At the ML model of a learned potential level, melt-quenched amorphous GeAsSe (atomic ratio Ge:As:Se = 45:4:51) shows a density (d) of 4.59 g/cm3.
According to an ML model of a learned potential, melt-quenched amorphous GeSiTeSe (atomic ratio Ge:Si:Te:Se = 13:12:61:14) has a density (d) of 4.75 g/cm3.
According to an ML model of a learned potential, melt-quenched amorphous GeSbS (atomic ratio Ge:Sb:S = 55:7:38) has a density (d) of 4.04 g/cm3.
According to an ML model of a learned potential, melt-quenched amorphous Al–Mg–Ti–O (20 at.% Al, 12.2 at.% Mg, 8.6 at.% Ti and 59.3 at.% O) has a density (d) of 3.24 g/cm3.
At the ML model of a learned potential level, amorphous Si39Y34Ta27 oxynitride with 29% N shows a density (d) of 5.31 g/cm3.
According to an ML model of a learned potential, melt-quenched amorphous Si–Al–La–O–N (21.4 at.% Si, 9.4 at.% Al, 6.7 at.% La, 53.8 at.% O and 8.8 at.% N) has a density (d) of 3.36 g/cm3.
According to an ML model of a learned potential, melt-quenched amorphous GeSbS (atomic ratio Ge:Sb:S = 31:8:61) has a density (d) of 3.15 g/cm3.
At the ML model of a learned potential level, melt-quenched amorphous Ta–Si–Y–O–N (13.7 at.% Ta, 13.3 at.% Si, 9 at.% Y, 43.5 at.% O and 20.5 at.% N) shows a density (d) of 5.67 g/cm3.
At the ML model of a learned potential level, melt-quenched amorphous Si–Ta–O (25.4 at.% Si, 6.8 at.% Ta and 67.8 at.% O) shows a density (d) of 3.22 g/cm3.
At the ML model of a learned potential level, melt-quenched amorphous Si–Al–La–O–N (22.1 at.% Si, 14.1 at.% Al, 1.9 at.% La, 49.6 at.% O and 12.4 at.% N) shows a density (d) of 2.88 g/cm3.
At the ML model of a learned potential level, amorphous Ga oxide shows a density (d) of 4.27 g/cm3.
According to an ML model of a learned potential, melt-quenched amorphous GeAsSbSe (atomic ratio Ge:As:Sb:Se = 13:34:33:20) has a density (d) of 5.25 g/cm3.
At the ML model of a learned potential level, melt-quenched amorphous Sc–Al–Si–O (21.7 at.% Sc, 10.4 at.% Al, 6.6 at.% Si and 61.3 at.% O) shows a density (d) of 3.35 g/cm3.
At the ML model of a learned potential level, amorphous Si60Al40 oxynitride with 24% N shows a density (d) of 2.66 g/cm3.
At the ML model of a learned potential level, amorphous Si49Al48Ni3 oxide shows a density (d) of 2.49 g/cm3.
At the ML model of a learned potential level, melt-quenched amorphous GaGeSe (atomic ratio Ga:Ge:Se = 10:44:46) shows a density (d) of 4.73 g/cm3.
According to an ML model of a learned potential, melt-quenched amorphous GaAsSbTe (atomic ratio Ga:As:Sb:Te = 4:18:4:74) has a density (d) of 5.64 g/cm3.
According to an ML model of a learned potential, amorphous Si56Sc37Y7 oxide has a density (d) of 2.96 g/cm3.
At the ML model of a learned potential level, melt-quenched amorphous Al–Si–Mg–O (24.9 at.% Al, 9.7 at.% Si, 4.3 at.% Mg and 61.1 at.% O) shows a density (d) of 2.72 g/cm3.
According to an ML model of a learned potential, melt-quenched amorphous Si–Ta–Y–O–N (18.6 at.% Si, 10.1 at.% Ta, 8.6 at.% Y, 37.6 at.% O and 25.1 at.% N) has a density (d) of 5.07 g/cm3.
At the ML model of a learned potential level, amorphous Si96Al4 oxide shows a density (d) of 2.18 g/cm3.
At the ML model of a learned potential level, melt-quenched amorphous Si–Ta–La–O (18.1 at.% Si, 8.9 at.% Ta, 5.9 at.% La and 67.2 at.% O) shows a density (d) of 4.42 g/cm3.
According to an ML model of a learned potential, amorphous Ge11Al4Sb5S72Se8 has a density (d) of 2.61 g/cm3.
At the ML model of a learned potential level, melt-quenched amorphous Ga–O–N (44 at.% Ga, 35.8 at.% O and 20.1 at.% N) shows a density (d) of 4.44 g/cm3.